Within ML-DFT-r2SCAN, the (111) CaAu surface [P4/nmm] is found to have a surface energy of 0.65 J/m².
amorphous ZrO2 with a largely disordered Pt3Pb metal gate, interfacial oxygen 7 nm⁻² was studied in ML-DFT-r2SCAN (remark: a learned potential made the glass; this method failed a lab check), where its effective gate work function φm,eff equals 5.81 eV.
Within ML-DFT-r2SCAN, Ho8Ni4Sn21P3 [Cmmm] is found to have a formation energy from the elements of -0.54 eV/atom.
Hf3Ti3C4Bi2 [P3m1] was studied in ML-DFT-r2SCAN, where its modulus of rigidity equals 77 GPa.
Within ML-r2SCAN+rVV10, La24SnAs9P8Rh3Se3 [P3] is found to have a formation energy from the elements of -1.71 eV/atom.
the β-Al0.25In0.25Ga1.5O3/β-In0.5Ga1.5O3 heterojunction on a (−201) β-Al0.75Ga1.25O3 substrate was studied in an ML model of a dielectric-dependent hybrid with spin–orbit coupling (remark: this method failed a lab check), where its valence band offset Ev(β-Al0.25In0.25Ga1.5O3) − Ev(β-In0.5Ga1.5O3) equals -0.21 eV.
Hg2SiTe4 [I-42m] was studied in ML-r2SCAN+rVV10, where its modulus of rigidity equals 14.1 GPa.
AcOCl [P4/nmm] was studied in ML-DFT-r2SCAN, where its static εr equals 13.9.
Within ML-DFT-HSE06, MnPtO3 [I41/a] is found to have a formation energy from the elements of -1.16 eV/atom.
a-GeSiTe (atomic ratio Ge:Si:Te = 22:23:55) was studied in ML-r2SCAN+D3 (remark: a learned potential made the glass), where its formation energy per atom equals 0.04 eV/atom.
MoSe2 monolayer with an amorphous Ti0.7Hf0.3O1.22N0.52 overlayer was studied in ML-r2SCAN with hybrid band edges (remark: a learned potential made the glass; this method failed a lab check), where its conduction band offset Ec(Ti0.7Hf0.3O1.22N0.52) − Ec(MoSe2) equals 0.24 eV.
Within ML-DFT-r2SCAN, BaPdZn2Ga [Imm2] is found to have a compression modulus of 58 GPa.
Within ML-r2SCAN with HSE06 band edges, CuS on AlGaN2(0001) (remark: this method failed a lab check) is found to have a ΦBn of 1.47 eV.
Within ML-DFT-r2SCAN, Rb2NdRuO6 [I-42d] (remark: without LO-TO splitting) is found to have a highest-frequency Γ mode without LO–TO splitting of 772 cm-1.
Within ML-r2SCAN+rVV10, β-gallia-type Al2O3(100) with a Li(110) overlayer (remark: this method failed a lab check) is found to have a work of separation W_sep of 0.54 J/m².
Zr3Al3ZnTe2 [Amm2] was studied in ML-DFT-r2SCAN, where its modulus of rigidity equals 50 GPa.